Properties predicted by machine learning (not calculations):

crystal & symmetry & method & result \\
\hline
PdAg₂Zn₄ & Cmmm, no. 65 & ML-DFT (r2SCAN) & VLT (10 nm film) 37.3 % \\
tetragonal SrMoO₄ (001) on monoclinic BiS₂ (101̄) & - & ML-r2SCAN+rVV10 with HSE06 band edges & E_c(film) - E_c(substrate) 0.99 eV \\